Rough figures, taken from calculations and perturbed at random

{"formula": "zinc-blende InP", "sg": "F-43m", "case": "complex of the Cd-on-In substitution and the Sn_In substitutional defect at nearest-neighbour separation", "xc": "approximate HSE06", "binding energy of the complex formed via Cd_In(-1) + Sn_In(+1) → Cd_In–Sn_In(0) [eV]": -0.1}
{"formula": "α-quartz SiO2", "sg": "P3221", "case": "Mg in place of one Si atom beside substitutional C on the O sublattice", "xc": "approximate HSE06", "remark": "C_O–Mg_Si(-3) may not be converged", "-2/-3 charge-state transition energy above the VBM [eV]": 6.46}
{"formula": "4H-SiC", "sg": "P63mc", "case": "Ti on Si's site next to interstitial F", "xc": "approximate HSE06", "binding energy (Fermi level at the conduction band's bottom) [eV]": 0.63}
{"formula": "bixbyite Sc2O3", "case": "complex of aluminum replacing a scandium atom and magnesium replacing a scandium atom", "xc": "approximate HSE06", "remark": "the host may rearrange around Al_Sc–Mg_Sc(+1)", "transition level for +1/0 relative to the VBM [eV]": 0.91}
{"formula": "wurtzite AlN", "sg": "P63mc", "case": "Zr on Al's site next to interstitial N", "xc": "approximate HSE06", "ε(+1/0) above the valence band maximum [eV]": 1.69}
{"formula": "BN", "sg": "P63/mmc", "case": "interstitial Co in charge state 0, hexagonal, unpaired electrons: 1", "xc": "approximate HSE06", "diffusion barrier (within the (0 0 1) plane) [eV]": 0.29}
{"formula": "monoclinic HfO2", "case": "nearest-neighbor pair of interstitial H and F replacing an O atom", "xc": "approximate HSE06", "transition level above valence band (+2/0) [eV]": 3.27}
{"formula": "Al2O3", "case": "+2 state of the Ca interstitial, θ-phase", "xc": "approximate r2SCAN", "long-range migration barrier (along [0 1 0]) [eV]": 1.13}
{"formula": "GaAs", "sg": "F-43m", "case": "H_int in charge state -1, zinc-blende", "xc": "approximate r2SCAN", "migration barrier (in all three dimensions) [eV]": 0.77}
{"formula": "CoSi2", "case": "B_i, fluorite-type", "xc": "approximate r2SCAN", "remark": "The final single points moved r2SCAN's barrier by -0.30 eV, so it depends on the k-points, or on which electronic state a run finds; In r2SCAN a form with the displaced host atom further from the guest, or the host further rearranged, lies up to 0.7 eV below the lowest compact form", "long-range migration barrier (in all three dimensions) [eV]": 1.56}
{"formula": "β-Ga2O3", "case": "single Mg atom replacing Ga adjacent to Sn occupying one Ga site", "xc": "approximate HSE06", "pair binding energy for a Fermi level at the host's own trapped hole's level [eV]": 0.48}
{"formula": "antiferrodistortive SrTiO3", "case": "V_O-V_Sr pair", "xc": "approximate HSE06", "remark": "sensitive to the host's soft mode; the perfect host can distort, which the reference lacks", "charge-conserving binding energy for v_O(+2) + v_Sr(-2) → v_O–v_Sr(0) [eV]": 0.5}